Surrogate-model predictions

ML-r²SCAN+rVV10 gives the α-Ti2Se(110)/trigonal TiTe2(0001) interface a work of separation per unit area of 1.8 J/m².
ML-r²SCAN+rVV10 gives the cubic TiIr3(110)/cubic LaAlO3(110) interface (remark: this method failed a lab check: work of separation) a work of separation per unit area of 2.5 J/m².
ML-r²SCAN+rVV10 gives the C49 ZrSi2(010)/loellingite FeAs2(101) interface (remark: this method failed a lab check: work of separation) a work of separation per unit area of 3 J/m².
ML-r²SCAN+rVV10 predicts that the cubic V3Sb(100)/tetragonal Mn2Au(001) interface has a work of separation per unit area of 4.2 J/m².